Approximate values from a learned model for real and hypothetical materials (not calculations)

LaCo<sub>6</sub>GeBi<sub>3</sub> (Cmcm, no. 63); ML-r²SCAN; hydrostatic bulk modulus: 88 GPa
Cc Ga2Se3(010) on R-3m SrZrN2(10-14); ML-r2SCAN+rVV10; interfacial dipole energy: 2.0 eV
AlNb<sub>3</sub>C (Cmcm, no. 63); ML-r²SCAN; elastic constant C<sub>11</sub>: 308 GPa
Al<sub>2</sub>Ag<sub>2</sub>SeS<sub>3</sub> (C2, no. 5); ML-r²SCAN; largest shear component of the piezoelectric strain tensor: 14 pC/N
La<sub>3</sub>O<sub>3</sub>Se (R-3, no. 148); ML-r2SCAN shifted to the HSE06 gap; energy at which direct absorption first reaches 1 per micrometre: 1.1 eV
PbMoUBa<sub>3</sub>O<sub>11</sub> (P2, no. 3); ML-r²SCAN; vibrational part of the static dielectric constant: 21
Cu<sub>2</sub>BaSe<sub>2</sub> (Fddd, no. 70); ML-r2SCAN+rVV10 shifted to the HSE06 gap; estimated blueshift of the absorption onset from the bandgap: 0.12 eV
K2TlSbBr6 (R3); ML-r2SCAN+rVV10 shifted to the HSE06 gap; energy at which direct absorption first reaches 10 per micrometre: 3.2 eV
YNi<sub>2</sub>(100) (Fd-3m)/NbIr<sub>3</sub>(100) (Pm-3m) interface; ML-r2SCAN+rVV10; contact potential difference Φ(film) − Φ(substrate): -1.2 eV
Ag<sub>3</sub>Mg<sub>2</sub>La (Cmcm, no. 63); ML-r²SCAN; 700–1350 nm absorption cross section per volume of a sphere in water in the small-particle limit: 4.3 μm²/μm³
GaAu<sub>3</sub>Y<sub>3</sub> (C2/m, no. 12); ML-r²SCAN; ρλ along the worst axis: 37 ×10⁻¹⁶ Ω m²
Y<sub>9</sub>P<sub>4</sub>S<sub>5</sub> (Pm, no. 6); ML-r²SCAN; calculated density: 4.5 g/cc
AlCu<sub>2</sub>Ce<sub>6</sub> (Immm, no. 71); ML-r²SCAN; imaginary dielectric function ε<sub>2</sub> (interband only) at 5 eV: 6.0
PdCaSi (I4<sub>1</sub>md, no. 109); ML-r²SCAN; elastic constant C<sub>11</sub>: 120 GPa
Ga<sub>4</sub>IrSc<sub>5</sub> (P4/mmm, no. 123); ML-r²SCAN; Fermi-level spin polarization: 4 %
Au<sub>3</sub>ZrSb (I4mm, no. 107); ML-r²SCAN; 633 nm reflectance: 56 %
Sr2IrAg (P21/m); ML-r²SCAN; unscreened Drude plasma energy: 2.2 eV
Mo<sub>5</sub>Cs<sub>2</sub>O<sub>16</sub> (C2/c, no. 15); ML-r2SCAN + SOC; conduction-band spin splitting Δ<sub>c</sub>: 0 meV
CuHo2KO4 (Cmcm); ML-r2SCAN and r2SCAN+rVV10; linear birefringence: 0.10
SbBr (C2/m), at 300 K; ML-r2SCAN+rVV10; four-phonon scattering as a percentage of all scattering of heat-carrying phonons: 18
AlAs0.4375Sb0.5625/Hg0.375Mg0.625S0.625Se0.0625Te0.3125 on InP(001); ML-HSE06 + SOC; estimated E<sub>g</sub>(second layer): 1.5 eV
Mg<sub>3</sub>Ca<sub>2</sub>As<sub>4</sub> (P2<sub>1</sub>/c, no. 14); ML-r2SCAN+rVV10; elastic constant C<sub>12</sub>: 33 GPa
CaCd2GaGeTe6Au (P1); ML-r2SCAN+rVV10 and r2SCAN; largest longitudinal open-circuit electric field per unit uniaxial stress: 110 mV m/N
GaIn<sub>2</sub>LaCl<sub>6</sub> (R3, no. 146); ML-r2SCAN+rVV10 shifted to the HSE06 gap; estimated blueshift of the absorption onset from the bandgap: 0.12 eV